Rough figures, taken from calculations and perturbed at random

approximate r2SCAN gives mobile interstitial He, q = 0 in ZnSe (F-43m) (zinc-blende) a migration energy (in all three dimensions) of 0.87 eV.
approximate HSE06 gives F at a site normally held by O adjacent to the F_O substitutional defect in α-Al2O3 a binding energy (positive if they attract) (Fermi level at the valence band's top) of -0.49 eV.
approximate HSE06 gives substitutional Hf on the Ga site adjacent to one Ca atom in place of a host Ga atom in beta-Ga2O3 (C2/m) a position of the +1/0 level above the VBM of 0.39 eV.
approximate HSE06 gives tantalum on the hafnium site in polar orthorhombic HfO2 (remark: some electrons of Ta_Hf(-3) may be the host's own) a transition level for -1/-3 relative to the VBM of 5.49 eV.
approximate HSE06 gives O on C's site next to a vacancy of C in C (Fd-3m) a reaction energy gain for O_C(+1) + v_C(0) → O_C–v_C(+1) of 4.94 eV.
approximate HSE06 gives a nearest-neighbor pair of nitrogen in place of one sulfur atom and fluorine replacing a sulfur atom in molybdenite (MoS2) (P63/mmc) an energy released by the reaction F_S(0) + N_S(-1) → F_S–N_S(-1) of 0.66 eV.
approximate HSE06 predicts that a complex of an O atom occupying a N site and the N vacancy in c-BN (remark: O_N–v_N can rearrange into a lower defect; v_N can rearrange into a lower defect) has a defect-pair binding energy for O_N(+1) + v_N(-1) → O_N–v_N(0) of 2.26 eV.
approximate HSE06 predicts that an aluminum vacancy beside scandium replacing an aluminum atom in wurtzite AlN (P63mc) (remark: Sc_Al–v_Al can rearrange into a lower defect) has a transition level for -1/-2 relative to the VBM of 2.11 eV.
approximate HSE06 predicts that the Cl_O-O_i complex in monoclinic ZrO2 (P21/c) has a binding energy (positive if they attract) (Cl_O(0) + O_i(-2) → Cl_O–O_i(-2)) of 0.34 eV.
approximate HSE06 gives the nearest-neighbour configuration of F substituting for O and Ge substituting for In in bixbyite In2O3 a binding energy with the Fermi level at mid-gap of -0.38 eV.
approximate HSE06 gives the P_Si-S_C pair in 4H-SiC a binding energy for all-neutral constituents of 1.32 eV.
approximate r2SCAN gives interstitially diffusing N, q = +3 in hafnon, HfSiO4 a long-range migration barrier (in all three dimensions) of 2.44 eV.
approximate HSE06 predicts that a nearest-neighbor pair of yttrium at a hafnium site and yttrium at a hafnium site in Hf0.5Zr0.5O2 in hafnia's polar orthorhombic form, with Hf and Zr in alternate (001) planes has a binding energy (positive if they attract) (Fermi level at mid-gap) of -0.24 eV.
approximate HSE06 gives a H_i interstitial beside P in place of one Si atom in α-quartz SiO2 (remark: P_Si–H_i(+2) is lower with its parts further apart) a binding energy (positive if they attract) (Fermi level at the valence band's top) of -1.74 eV.
approximate HSE06 gives the H interstitial in the first coordination shell of O at a site normally held by F in fluorite CaF2 a transition level above valence band (+1/0) of 1.8 eV.
approximate HSE06 predicts that the first-neighbour pair formed by a single In atom replacing Ge and a single C atom replacing Ge in diamond-cubic Ge (Fd-3m) has a binding energy (positive if they attract) (Fermi level at the conduction band's bottom) of 0.49 eV.